ML estimates.

According to ML-r²SCAN+rVV10 with HSE06 band edges, a film of tetragonal PdSe(100) on hexagonal WS2(0001) has a valence band offset Ev(PdSe) − Ev(WS2) of -0.21 eV.
At the ML-r²SCAN+rVV10 with HSE06 band edges level, a film of rhombohedral Sb2Te3(0001) on cubic TiNiSn(100) shows a valence band offset Ev(Sb2Te3) − Ev(TiNiSn) of 0.29 eV.